ML-r2SCAN+U predicts that BaNiCr$_{2}$O$_{8}$ in R$\bar{3}$ has a total magnetic moment per atom of 0.202 μB/atom.

ML-r2SCAN gives SrAg$_{2}$GeSn in Imm2 a width of the hyperbolic frequency range of 0.000 eV.

ML-r2SCAN gives a neutral O vacancy in Ba5Bi2O9(O2) in C2/c (O-rich) a total magnetic moment change ΔM of -0.01 μB.

ML-r2SCAN shifted to the HSE06 gap predicts that Mg2ZnGeS5 in Cmc21 has a refractive index for 589 nm light polarised parallel to the c-axis of 2.48.

ML-r2SCAN gives Zr6C2InSe3 in C2/m an absorption cross section per unit volume of a small sphere in water from 700 to 1350 nm of 6.16 μm²/μm³.

ML-PBEsol+U predicts that La$_{2}$TaIrCO$_{10}$ in C2 has a birefringence of 0.246.

ML-r2SCAN gives Ba2SnCO6 in P21/m a lattice vibrational free energy at 1000 K of -236 meV per atom.

ML-r2SCAN+rVV10 predicts that Ge$_{26}$H$_{6}$F$_{10}$N$_{2}$ in P$\bar{1}$ has an energy offset of the second conduction band from the first of 0.36 eV.